compound	space group	method	ε_2^inter(1.25 eV)
Rh4SnMg3	Pm	ML-DFT-r2SCAN	19.2